Rough figures, taken from calculations and perturbed at random.

Going by approximate r²SCAN, the migration barrier (within the (0 0 1) plane) for diffusion of interstitial Ag in tetragonal SnO (+1 charge state) should be 0.16 eV.
The valence offset (film less substrate) obtained with approximate r²SCAN+rVV10 with HSE06 band edges for a P6₃mc CdSe(10-10)/Pnma SrV₂O₆(100) heterostructure is 3.06 eV.
Next is 1L-BiOCl/1L-SrFI (remark: this method failed a lab check: barrier for holes), where approximate r²SCAN+rVV10 with HSE06 band edges puts the hole barrier from the lower sheet into the upper at 0.89 eV.
The binding energy (positive if they attract) (between neutral defects) obtained with approximate HSE for the Ga-Cd pair (Gaᵢ–Cd(Ga)) in α-GaN is about 3.5 eV.
As for the P-C pair (P(S)–C(S)) in molybdenite (MoS₂) (P6₃/mmc, No. 194) (remark: C_S–P_S(-2) has its parts in two layers), the binding energy (positive if they attract) (Fermi level at the conduction band's bottom) with approximate HSE comes out at about -0.17 eV.
Applied to the Si-C pair (Si(Ge)–C(Ge)) in diamond-cubic Ge (Fd-3m, No. 227), approximate HSE gives the binding energy (positive if they attract) (Fermi level at the valence band's top) as -0.09 eV.
With approximate HSE, the binding energy (positive if they attract) (Si_La(+1) + Sr_La(-1) → Si_La–Sr_La(0)) for the Sr-Si pair (Sr(La)–Si(La)) in hexagonal La₂O₃ is about 0.2 eV.
For Ti3Sb on β-Ga2O3(001) (remark: this method failed its lab check), the electron barrier expected from approximate r²SCAN with HSE06 band edges is 0.22 eV.
Entry for an InₓGa₁₋ₓAs (x = 0.9375)/AlₓGa₁₋ₓSb (x = 0.375) heterostructure, pseudomorphic on Al₀.₈₁₂₅Ga₀.₁₈₇₅Sb(001): approximate HSE06 + spin-orbit coupling electron barrier from the first layer into the second = 1.43 eV.
Here the migration barrier (in all three dimensions) for diffusion of interstitial vanadium in 3C-SiC (+2 charge state, unpaired electrons: 3) (remark: If the spin changes on the way, to 1 unpaired electrons, the barrier in r2SCAN could be as low as 2.49 eV; If the spin changes on the way, to 1 unpaired electrons, the barrier in HSE06 could be as low as 2.58 eV) is given by approximate r²SCAN as 2.92 eV.
Within approximate r²SCAN, the energy relative to the main interface site (in place of N, in the second atomic layer of GaN) for the S-on-N substitutional defect at the interface of Al₀.₂₅Ga₀.₇₅N on (0001)-oriented GaN (2D concentration of 2.85×10¹⁴ atoms per cm²) comes to 0.03 eV.
According to approximate HSE, the migration barrier (in all three dimensions) for diffusion of interstitial Sn in fluorite-type CaF₂ (+2 charge state) (remark: r2SCAN's barrier changed by -0.37 eV from the smaller supercell to the larger, so it may not be converged in the cell's size) equals about 2.8 eV.
Using approximate HSE, we find that the transition level above valence band (-2/-3) for an In vacancy in ZnGaInO₄ (P2/m, No. 10, ordered arrangement of the alloy atoms) is about 1.4 eV.
If you need the transition level below conduction band (0/-1) for the C-Al pair (C(Si)–Al(Si)) in 3C-SiC (F-43m, No. 216), approximate HSE gives 1.7 eV.
In approximate r²SCAN, the migration barrier (along [0 0 1]) associated with He migration by the interstitial mechanism in Si2N2O (Cmc21, orthorhombic, charge 0) is 0.1 eV.
Approximate HSE partition energy (inside In0.25Ga0.75As less inside GaAs) for substitutional Zn on the Ga or In site at the In₀.₂₅Ga₀.₇₅As/GaAs(001) heterointerface (2D concentration of 1.56×10¹⁴ atoms per cm²): about -0.21 eV.
We report the approximate r²SCAN migration barrier (in all three dimensions) for Cl migration by the interstitial mechanism in ZnTe (F-43m, zinc-blende, charge +1) (remark: The final single points moved r2SCAN's barrier by -0.15 eV, so it depends on the k-points, or on which electronic state a run finds) as 0.89 eV.
